ML-r2SCAN+rVV10 predicts that orthorhombic ordered LiTe0.5S1.5 [Pnma] (calculated at 300 K) has a median mean free path of heat-carrying phonons of 13.2 nm. ML-r²SCAN gives tetragonal ordered Mg0.5Zn0.5Po [P-4m2] (calculated at 300 K) a median mean free path of heat-carrying phonons of 114 nm. ML-r²SCAN gives tetragonal RbBiPd2O4 [P4/nmm] (calculated at 300 K) a median mean free path of heat-carrying phonons of 30.3 nm. ML-r²SCAN gives rhombohedral Sr3InRhO6 [R-3c] (calculated at 300 K) a median mean free path of heat-carrying phonons of 28.7 nm.